# Surrogate-model predictions for possibly hypothetical materials

Task: estimate the ML-r²SCAN result for the neutral point defect v_Mn in Mn [P63/mmc, #194] (Mn-rich regime).
Answer: defect formation energy 1.5 eV